| compound | method | energy per unit interface area [J/m²] |
|---|---|---|
| Zr2Ga on diamond(001) | ML-DFT-r2SCAN | 2.99 |
| Ru2Si on InGaP2(110) | ML-DFT-r2SCAN | 0.64 |
| film of Ni3Si on CdS(0001) | ML-DFT-r2SCAN | 1.19 |
| film of MoSi2 on ZnS(001) | ML-DFT-r2SCAN | 1.95 |
| CaBi2 on AlAs(110) | ML-DFT-r2SCAN | 0.11 |
| film of V5Si3 on GaN(0001) | ML-DFT-r2SCAN | 2.19 |
| film of NbIr on ZnTe(001) | ML-DFT-r2SCAN | 1.20 |
| film of CoSi2 on CdZnTe2(001) | ML-DFT-r2SCAN | 1.55 |
| film of YAg on Si(111), with segregated Se | ML-DFT-r2SCAN | -0.85 |
| film of TaRu on GaN(0001) | ML-DFT-r2SCAN | 1.05 |
| film of ScRh3 on Ga2AsSb(110) | ML-DFT-r2SCAN | -0.15 |
| film of RhPb2 on GaN(000-1) | ML-DFT-r2SCAN | 1.55 |